Predictions of a model fitted to DFT for materials that may not exist.

β-AlGa0.75In0.25O3/β-In0.5Al0.5GaO3 heterostructure, strained to β-Al1.25In0.25Ga0.5O3 (001) by an ML model of a dielectric-dependent hybrid+SOC (remark: this method failed a lab check) → VBM of β-AlIn0.25Ga0.75O3 relative to β-Al0.5In0.5GaO3 -0.40 eV
Na0.5K0.5NbO3/BaTiO3 heterostructure, strained to GdScO3 (001) by an ML model of a dielectric-dependent hybrid+SOC (remark: this method failed a lab check) → VBM of K0.5Na0.5NbO3 relative to BaTiO3 -0.20 eV
Sr0.5Ba0.5TiO3/LaAlO3 heterostructure, strained to AgNbO3 (001) by an ML model of a dielectric-dependent hybrid+SOC (remark: this method failed a lab check) → VBM of Ba0.5Sr0.5TiO3 relative to LaAlO3 0.21 eV
SrHfO3/BaTiO3 heterostructure, strained to SrZr0.25Ti0.75O3 (001) by an ML model of a dielectric-dependent hybrid+SOC (remark: this method failed a lab check) → VBM of SrHfO3 relative to BaTiO3 -0.83 eV